# Estimates from a network trained on simulations for possibly hypothetical materials (not simulated directly)

1. P4mm BaTiO3(110) on F-43m ZnTe(110), fit 2: ML-r2SCAN+rVV10 with HSE06 band edges valence offset (film less substrate) -2.85 eV
2. DyFe2Al2U (0 0 1) (#123): ML-RPBE adsorption energy of S by RPBE -2.89 eV
3. Rb6NdMnRe2O14 (#15), Rb–Re antisite pair, charge: 0: ML-r2SCAN+rVV10 energy to exchange two nearby atoms 5.77 eV
4. amorphous Ge30Si18Sb15Te37: ML-r2SCAN with HSE06's shift (remark: a learned potential made the glass; this method failed a lab check) predicted Tauc gap 0.52 eV
5. PrFe2O4 (#88): ML-PBEsol energy of formation -2.04 eV per atom
6. NiSiF6 (#148), at T = 300 K: ML-r2SCAN+U isotopically pure lattice thermal conductivity 9.5 W/(m K)
7. amorphous Ti62Si38 oxynitride with 9% N: ML-r2SCAN+rVV10 (remark: a learned potential made the glass) density 3.27 g/cm³
8. a-B0.8Er0.2O1.5/4H-SiC interface: ML-r2SCAN with hybrid band edges (remark: a learned potential made the glass; this method failed a lab check; 4f levels left out) electron barrier 2.45 eV
9. Dy2Cu2Sn (1 0 0) (#127): ML-RPBE adsorption energy of H by RPBE -0.63 eV
10. TaO2(100)/SiO2(100) [P4_12_12] contact: ML-r2SCAN+rVV10 with HSE06 band edges (remark: this method failed a lab check) electron barrier 2.81 eV
11. Cu3Al4SbSe6 (#198): ML-r²SCAN hole mass 1.95 m_e
12. amorphous As85Mg15 oxynitride with 40% N: ML-r²SCAN (remark: a learned potential made the glass) predicted gap with tail states 2.43 eV